Surrogate-model predictions for possibly hypothetical materials (not first-principles results):

1. La3DyCd5Ga6Pd3 (space group P3m1): ML-DFT-r2SCAN shear elastic modulus 34.4 GPa
2. BeAlCo3Ag4WO12 (space group P2/m): ML-r2SCAN+U shear elastic modulus 59 GPa
3. YMgMnNbIr12 (space group Cmmm): ML-DFT-r2SCAN shear elastic modulus 143 GPa
4. RbLa3Pd2 (space group P6/mmm): ML-DFT-r2SCAN shear elastic modulus 8.6 GPa
5. CaYGa2Fe5Pd3 (space group P4/mmm): ML-DFT-r2SCAN shear elastic modulus 39.2 GPa
6. TbRuZn (space group Imma): ML-DFT-r2SCAN shear elastic modulus 42.5 GPa
7. Y(HSeO3)(SeO3)·2H2O (space group P212121): ML-r2SCAN+rVV10 shear elastic modulus 19.5 GPa
8. Ag3VTe4 (space group P3m1): ML-r2SCAN+rVV10 shear elastic modulus 7.0 GPa
9. Cr2Hf3Sb(NO4)6 (space group P-1): ML-r2SCAN+U shear elastic modulus 21.5 GPa
10. intermetallic V4Mo3Rh (space group Pmmm): ML-DFT-r2SCAN shear elastic modulus 93 GPa
11. intermetallic Li14MgAu (space group Amm2): ML-r2SCAN+rVV10 shear elastic modulus 6.8 GPa
12. Cs3K3PrC12N19 (space group P21/c): ML-DFT-r2SCAN shear elastic modulus 7.6 GPa